# Predictions of a model fitted to DFT for known or invented materials (not first-principles results)

Calculations on In3Ge2Se3 [I4/mmm] with ML-PBEsol yield an enthalpy of formation of -0.28 eV/atom.
Calculations on tetragonal Sr2ZrCl8 [I-42m] with ML-HSE06 yield a high-frequency dielectric constant of 3.12.
With ML-r2SCANh, we obtain for orthorhombic La4AsP3 [Amm2] (remark: without LO-TO splitting) a highest-frequency Γ mode without LO–TO splitting of 241 cm-1.
Calculations on tetragonal Zn2Fe2CoNiF12 [P4_2nm] with ML-r2SCAN+U yield a hole effective mass m_p* of 39 mₑ.